At the ML-r2SCAN + spin-orbit coupling level, Na3CaHP2O8 (space group C2/m) shows a linear spin-splitting coefficient for holes of 0.0000 eV Å.
According to ML-r2SCAN+rVV10 and PBEsol+U, Mg7Zn16BeS24 (space group Pm) has a magnitude of the hydrostatic piezoelectric coefficient d_h of 0.14 pC/N.
According to ML-r2SCAN+rVV10, tetragonal SrSnBi (space group I41md) has an ε″ (interband, 2 eV) of 15.1.
According to ML-DFT-r2SCAN, BaAuAl2Ga (space group I4mm) has a C11 of 118 GPa.
According to ML-DFT-r2SCAN, NbAl3Si6Mo2Ir8 (space group Cm) has a cohesive energy with SOC of 6.09 eV per atom.
At the ML-r2SCAN+U level, rhombohedral CsV(SO4)2 (space group R-3) (temp. 300 K) shows a frequency at which the normalised accumulated lattice thermal conductivity reaches 90% of 309 cm^-1.
According to ML-DFT-r2SCAN, Li2Zn4In3CuBiS12 (space group C2/c) (at 300 K) has a percentage of the inverse lifetime of heat-carrying phonons due to four-phonon collisions of 12.9.
According to ML-DFT-r2SCAN, rhombohedral BiGa3(YO3)4 (space group R32) has a refractive index n of 2.10.
At the ML-r2SCAN+rVV10 level, cubic Rb3NbTeS3 (space group F-43m) shows a hole density-of-states effective mass of 6.1 m₀.
At the ML-DFT-r2SCAN level, cubic Ti5Ga24 (space group I-43m) shows an average volume per atom of 16.8 A^3/atom.
At the ML-DFT-r2SCAN level, orthorhombic Sm2O3 (samarium(III) oxide) (space group Pnma) shows a C13 of 97 GPa.
According to ML-DFT-r2SCAN, orthorhombic Mg2Pt9Al16 (space group Immm) has a L* of 82.3.
According to ML-DFT-r2SCAN, SrLaPdGe2 (space group C2/m) has a minimum reflectance of the dip of 37.2 %.
According to ML-r2SCAN+rVV10, Cu2BeTe3 (space group P21/m) has a real relative permittivity (n² − k²) at 633 nm of 1.1.
According to ML-r2SCAN shifted to the HSE06 gap, RbBa2NpO6 (space group C2/m) has an estimated optical absorption onset relative to E_g of 0.553 eV.
At the ML-r2SCAN+rVV10 with HSE06 band edges level, Fm-3m Pt(100) on F-43m YNiSb(110) (remark: this method failed a lab check) shows a p-type barrier height of 0.21 eV.
According to ML-DFT-HSE06, CuSbAsO6 (space group P-31c) has a reflectivity below the band gap of 0.112.
At the ML-DFT-r2SCAN level, monoclinic Ti2AgCu3 (space group Cm) shows a bulk modulus of elasticity of 136 GPa.
At the ML-DFT-r2SCAN level, orthorhombic La5Mg2ScPt5Au (space group Pnnm) shows a reflectance (λ = 650 nm) of 58.2 %.
At the ML-DFT-r2SCAN level, monoclinic Al2W3O12 (aluminium tungstate) (space group C2/c) (temp. 300 K) shows a C_V per unit volume of 2.17 MJ/(m³ K).
According to ML-r2SCANh, rhombohedral Mg2CdTeO6 (space group R3) has an estimated minimum direct energy gap of 3.89 eV.
At the ML-DFT-r2SCAN level, MnNi2 (space group I4/mmm) shows a mean-field ordering temperature of 1039 K.
According to ML-DFT-r2SCAN, tetragonal Sr2Cr2Fe3Si2N4 (space group P42/mmc) has a largest sphere-integrated spin magnetic moment of 2.36 μB.
According to ML-DFT-r2SCAN, monoclinic ZnGa2Se2S2 (space group C2) has an integrated intensity of the strongest infrared absorption band of 376 km/mol.